Estimated by a model fitted to DFT

Ruthenium in place of one carbon atom next to interstitial copper in 4H-SiC [P63mc] was studied in estimated HSE06 (remark: shallow levels aren't counted), where its 0/-1 level, VBM-referenced equals 2.78 eV. Substitutional tungsten on the hafnium sublattice next to a nickel interstitial in monoclinic HfO2 [P21/c] was studied in ML-estimated HSE06 (remark: shallow levels aren't counted), where its 0/-1 level relative to the VBM equals 4.65 eV. Fe occupying one Zr site next to substitutional As on the Zr site in Hf0.5Zr0.5O2 in hafnia's polar orthorhombic form, with Hf and Zr in alternate (001) planes was studied in ML-predicted HSE06 (remark: shallow levels aren't counted), where its transition level above valence band (+2/+1) equals 0.73 eV. Within ML-HSE06, a nearest-neighbor pair of interstitial iron and strontium in place of one aluminum atom in theta-Al2O3 is found to have a binding energy of the -1 complex of 0.33 eV. An interstitial C atom next to Li substituting for Ga in beta-Ga2O3 was studied in ML-HSE06 (remark: shallow levels aren't counted), where its +3/+2 thermodynamic level (from VBM) equals 0.72 eV. A complex of Be replacing a Zn atom and Si at an In site in InGaZnO4 [P2/m] (an ordered alloy) was studied in ML-estimated HSE06, where its binding energy of the neutral pair equals 0.1 eV. Within ML-HSE06, a single Co interstitial paired with interstitial Fe at nearest-neighbour distance in silicon (remark: shallow levels aren't counted) is found to have a ε(+1/0) referenced to the valence band edge of 1.02 eV. Within ML-predicted HSE06, W on the Ga sublattice paired with In at a site normally held by Ga at nearest-neighbour distance in hexagonal GaN is found to have a defect-pair binding energy for In_Ga(0) + W_Ga(+3) → In_Ga–W_Ga(+3) of -0.02 eV. The N_O-Cu_i complex in α-quartz GeO2 was studied in estimated HSE06, where its binding energy for N_O(+1) + Cu_i(+1) → N_O–Cu_i(+2) equals 0.15 eV. Within ML-predicted DFT (r2SCAN), interstitial vanadium diffusion in rutile tin dioxide (5+ charge state) is found to have a migration barrier of 0.67 eV. Be occupying one Al site immediately neighbouring Re at a site normally held by Al in rhombohedral LaAlO3 was studied in ML-estimated HSE06, where its binding energy (positive if they attract) (Be_Al(-1) + Re_Al(0) → Be_Al–Re_Al(-1)) equals 0.18 eV. A nearest-neighbor pair of interstitial Na and substitutional Ti on the Zr sublattice in monoclinic ZrO2 was studied in surrogate HSE06, where its complex binding energy, Ti_Zr(-2) + Na_i(+1) → Ti_Zr–Na_i(-1) equals 0.95 eV. A nearest-neighbor pair of strontium on the magnesium site and lithium on the magnesium site in B1 MgO was studied in ML-HSE06, where its binding energy (positive if they attract) (Li_Mg(+1) + Sr_Mg(+1) → Li_Mg–Sr_Mg(+2)) equals 0.87 eV. Within estimated r2SCAN, Mo(i)(+2) in WS2 (bulk 2H) is found to have a migration energy of 1.38 eV. Within estimated HSE06, a complex of a S atom occupying a Se site and a C atom at an interstitial site in zinc-blende ZnSe (remark: shallow levels aren't counted) is found to have a transition level above valence band (+2/+1) of 0.64 eV. The Cd_Al-Si_Al complex in wurtzite AlN was studied in ML-HSE06, where its binding energy (positive if they attract) (Cd_Al(-1) + Si_Al(+1) → Cd_Al–Si_Al(0)) equals 0.68 eV. One H atom in an interstitial position in the first coordination shell of Ba on the Si sublattice in α-quartz SiO2 was studied in ML-HSE06 (remark: shallow levels aren't counted), where its energy of the +2/+1 transition above the valence band top equals 0.27 eV. A complex of Sr replacing a Si atom and a Cu atom at an interstitial site in zircon (ZrSiO4) was studied in ML-estimated HSE06 (remark: shallow levels aren't counted), where its -1/-2 charge-state transition energy above the VBM equals 6.44 eV.